# Neural-network predictions

We ran ML-r2SCAN with HSE06's shift on non-crystalline Ga0.35Ge0.29Se0.36 (remark: a learned potential made the glass; this method failed a lab check) and found that its predicted Tauc gap is 0.9 eV.
When monoclinic NbAs2 (20-1) on an orthorhombic LaGaO3 (001) substrate, lattice match 2 is calculated with ML-r2SCAN+rVV10 with HSE06 band edges (remark: this method failed a lab check), the electron barrier is 1.8 eV.
We ran ML-RPBE on the (101) surface of CoPdSn4 (P4/mmm) and found that its adsorption energy of Cl by RPBE is -0.6 eV.
When tetragonal NdBiO2I2 (P4mm, #99) is calculated with ML-HSE06, the formation energy is -1.9 eV/atom.
We ran ML-r²SCAN on tetragonal Zr3AgNiSi2(110) surface (I4_1md, #109) and found that its work function is 4.1 eV.
We ran ML-r2SCAN+rVV10 on non-crystalline Ga0.07Ge0.28Te0.61Se0.04 (remark: a learned potential made the glass) and found that its Young's modulus is 23 GPa.
When non-crystalline Mg0.48Al0.26Hf0.26O1.39 is calculated with ML-r2SCAN+rVV10 (remark: a learned potential made the glass), the formation energy is -3.3 eV/atom.
We ran ML-HSE06 on MgCu2SiS4 (I-42m) and found that its predicted band gap is 3.0 eV.
When hexagonal NbNi3(10-11) surface (P6_3/mmc, #194) is calculated with ML-r²SCAN, the surface energy is 2.7 J/m2.
We ran ML-r2SCAN+rVV10 on Zn(0001) on TiSi2(010) (C54 structure) (remark: this method failed a lab check) and found that its work of separation is 1.8 J/m².
When hexagonal strontium aluminate (P6_322, #182) (T = 300 K) is calculated with ML-r²SCAN, the isotopically pure lattice thermal conductivity is 2.2 W/(m K).
We ran ML-r²SCAN on amorphous Si67La23Mg10 oxynitride with 26% N (remark: a learned potential made the glass) and found that its predicted gap with tail states is 3.4 eV.